Surrogate-model predictions for real and hypothetical materials.

With ML-r²SCAN with HSE06 band edges, we obtain for Cr3Ga on GaAs(001) (remark: this method failed a lab check) a barrier height ΦBn of 0.68 eV.